Surrogate-model predictions

formula & theory & remark & work of separation W$_{sep}$ [J/m^2] \\
\hline
Pb(111) deposited on IrSi(011) (MnP structure) & ML-r2SCAN+rVV10 & this method has passed no lab check, and failed one on pairs that react & 1.53 \\
Pm-3m TmAu(110) on Pnma Ru4Si3(010) & ML-r2SCAN+rVV10 & - & 3.26 \\